Estimates from a network trained on simulations for known or invented materials (not calculations):

| formula | symmetry | case | method | remark | result |
|---|---|---|---|---|---|
| AlP0.75Sb0.25/Al0.25Ga0.75As0.8125Sb0.1875 interface, coherently strained to (001)-oriented In0.3125Ga0.6875As0.5P0.5 | - | - | ML-HSE06+SOC | this method failed a lab check | valence-band edge of AlP0.75Sb0.25 above that of Al0.25Ga0.75As0.8125Sb0.1875 -0.47 eV |
| cubic samarium cobalt nickel phosphide (Sm2CoNi4P5) | Pn-3 | (111) face | an ML model of the study of adsorption in HSE06+D4 (starting from r²SCAN's structures) | - | adsorption energy E_ads of CO calculated using HSE06 with the D4 dispersion correction -1.62 eV |
| monoclinic ZnGaPO | P2/m | - | ML-r²SCAN+U | - | estimated band gap Eg 0.64 eV |
| Sc13In2 | P-1 | - | ML-r2SCAN | - | ħω_p 1.31 eV |
| cubic boron nitride (BN) | F-43m | interstitial Li | ML-r²SCAN with HSE06 band edges | further charges may be stable | (+1/0) charge transition level above the VBM 5.81 eV |
| tetragonal intermetallic MoPd4Pt5 | P4/mmm | - | ML-r2SCAN | - | bulk resistivity at room temperature 17.8 uOhm cm |
| AlAs0.8125Sb0.1875/In0.1875Al0.5625Ga0.25As on GaAs(110) | - | - | ML-HSE06+SOC | this method failed a lab check | conduction-band edge of In0.1875Al0.5625Ga0.25As above that of AlAs0.8125Sb0.1875 0.25 eV |
| tetragonal ordered MgSn0.5Si0.5P2 | I-4 | Sb on the Sn site | ML-DD-RSH-CAM | further charges may be stable | (0/−1) charge transition level above the VBM 2.28 eV |
| orthorhombic intermetallic SrRh2Ga3(001) surface | Cmcm | - | ML-r2SCAN | - | electron work function 3.49 eV |
| GaP(110) deposited on LaSb(100) | - | - | ML-r²SCAN+rVV10 | this method failed a lab check | interface separation energy 0.64 J/m^2 |
| tetragonal calcium beryllium aluminum nitride (CaBe2Al2N4) | P4/m | (130) face | ML-RPBE | - | C adsorption energy (RPBE) 3.61 eV |
| Fm-3m TiN(100) on C2/m Hf2Te(001) | - | - | ML-r²SCAN+rVV10 | this method failed a lab check | interface separation energy 1.14 J/m^2 |
| SmInO3 | P63/mmc | - | ML-r2SCAN | - | ε(0) 15.4 |
| rhombohedral LiNi2AtO6 | R3 | at 300 kelvin | ML-r2SCAN | - | lattice thermal conductivity κl in the absence of isotopic disorder 7.3 W/(m K) |
| cubic zinc nitrate (Zn(NO3)2) | Pa-3 | - | ML-r2SCAN | - | valence-band hole effective mass 4.7 m0 |
| In0.5Al0.5As/ZnS0.0625Se0.9375 interface, coherently strained to (001)-oriented InAs | - | - | ML-HSE06+SOC | this method failed a lab check | conduction-band edge of ZnS0.0625Se0.9375 above that of In0.5Al0.5As 0.02 eV |
| tetragonal MnNb16Al3GaAu3 | P4/mmm | - | ML-r2SCAN | - | ħω_p 2.97 eV |
| orthorhombic indium zinc titanium fluoride (InZn3Ti3F21) | Cmc21 | - | ML-PBE0 | without LO-TO splitting | highest Γ-point phonon frequency 715 cm^-1 |
| cubic barium palladium hafnium oxide (Ba2PdHfO6) | Fm-3m | neutral O monovacancy, oxygen chemical potential at its upper limit | ML-r2SCAN | - | E_f 2.81 eV |
| monoclinic LaSbTe4 | Pc | - | ML-G0W0 with spin-orbit coupling | - | estimated band gap Eg 0.53 eV |
| orthorhombic intermetallic Sr2V3Sn3Rh7 | Pmm2 | - | ML-r2SCAN | - | ħω_p 2.16 eV |
| amorphous Si82Nb18 oxide | - | - | ML-r²SCAN+rVV10 | a learned potential made the glass | Young's modulus E 61 GPa |
| orthorhombic K3TlCr2Pb3Cl18 | Pnnm | - | ML-r²SCAN+U+rVV10 | - | valence-band hole effective mass 4.1 m0 |
| Zn(10-10)/ML Bi2Se3 contact | - | - | ML-r²SCAN+rVV10 with HSE06 band edges | this method failed a lab check | n-type barrier height -0.78 eV |
| ThN(110) on cubic HfO2(110), fit 4 | - | - | ML-r²SCAN+rVV10 with HSE06 band edges | this method failed a lab check | n-type barrier height 1.03 eV |
| SrBi2Ta2O9(110) deposited on YVO4(110) | - | - | ML-r²SCAN+rVV10 with HSE06 band edges | - | valence-band edge of SrBi2Ta2O9 above that of YVO4 0.87 eV |
| a-SiO2/a-HfO2 heterostructure with a ternary oxide interlayer of 50 cation% Po and 50 cation% Ra | - | - | ML-r2SCAN | a learned potential made the glass; this method failed a lab check; the HfO2 is largely crystalline | Vt shift -1.317 V |
| monoclinic Hf4Zr3Co2Ni4As6 | C2 | - | ML-r2SCAN | - | ΔEf -0.94 eV atom⁻¹ |
| tetragonal Hf2(BS4)(VS4) | I-4 | - | ML-HSE06 | - | estimated band gap Eg 0.99 eV |
| hexagonal ordered Te1.5S1.5As | P63/mcm | - | ML-r2SCAN | - | bulk modulus B0 25.0 GPa |
| amorphous Al37Si29N20C14 at 2.659 g/cm³ | - | - | ML-r2SCAN | a learned potential made the glass | zero-frequency dielectric constant 12.8 |
| (Ti2O)(SeO2F2)3 | P1 | (10-1) surface | ML-r²SCAN+rVV10 | - | surface energy 0.38 J/m^2 |